cadmium silicon phosphide (CdSiP2) (P-4m2, No. 115), substitutional copper on the silicon site, under the most favorable growth conditions for the defect by ML-r2SCAN+rVV10 with HSE06 band edges (remark: further charges may be stable) → energy of defect formation with the Fermi level at the gap centre 1.43 eV
Sc2O2S (P63/mmc), Te on S's site, in the growth that favours it most by ML-r2SCAN with HSE06 band edges (remark: further charges may be stable) → energy of defect formation with the Fermi level at the gap centre 1.17 eV
Rb2 Se2 (P-62m, No. 189), substitutional antimony on the selenium site, under the most favorable growth conditions for the defect by ML-r2SCAN+rVV10 with HSE06 band edges (remark: further charges may be stable) → energy of defect formation with the Fermi level at the gap centre 2.66 eV
feldspar-type SrGa2Si2O8, substitutional fluorine on the oxygen site, under the most favorable growth conditions for the defect by ML-r2SCAN with HSE06 band edges (remark: further charges may be stable) → energy of defect formation with the Fermi level at the gap centre 0.56 eV